ML-r2SCAN predicts that K₃LiVPO₇ (space group C222₁, #20) has a valence-band hole effective mass of 10.3 mₑ.
ML-r2SCAN and r2SCAN+rVV10 gives Ba₂Sr₂BiSbS (space group I4mm, #107) a high-frequency dielectric constant ε∞ of 8.5.
ML-r2SCAN with HSE06 band edges predicts that Co on Zn's site in Zn3WN4 (space group Pmn21) (remark: further charges may be stable) has a (+/0) defect level above the top of the valence band of 0.82 eV.
ML-r2SCAN+rVV10 with HSE06 band edges predicts that Ca₂Al₂O₅ (010) (Ima2) on top of GeTe (110) (Fm3̄m) has a valence band offset (Ca₂Al₂O₅ relative to GeTe) of -3.38 eV.
ML-r2SCAN gives Ca₂Mg₂Al₃Rh₃O₁₃ (space group I4̄3m, #217) an estimated energy band gap of 1.96 eV.
ML-r2SCAN with HSE06 band edges predicts that tin incorporated on the antimony sublattice (Sn(Sb)) in FrSbBrF₃ (space group P1̄, #2) (remark: further charges may be stable) has a (0/-) defect level above the top of the valence band of 1.70 eV.
ML-r2SCAN gives amorphous SiO2/HfO2 with an oxide layer of 75% Pm and 25% Ga (remark: a learned potential made the glass; this method failed a lab check; the HfO2 is largely crystalline) a threshold voltage shift of -0.436 V.
ML-r2SCAN+rVV10 predicts that the (111) surface of Cs2TeI6 (space group Fm-3m) (from the bulk band edges) has a valence band maximum below the vacuum level of 5.84 eV.
ML-r2SCAN+rVV10 with HSE06 band edges gives SnSe₂ (0001) (P3̄m1) on top of InTaO₄ (010) (P2/c) a valence band offset (SnSe₂ relative to InTaO₄) of 1.07 eV.
ML-r2SCAN+rVV10 with HSE06 band edges gives a Sb (0001) coating on LiCl (110) a ΦBn of 4.32 eV.
ML-r2SCAN gives AgMg2AlS4 (space group Pmn21) an electron effective mass of 0.270 mₑ.
ML-r2SCAN+rVV10 gives CoGa₁₅Sb₁₂As₄ (space group R3m, #160) an estimated energy band gap of 0.00 eV.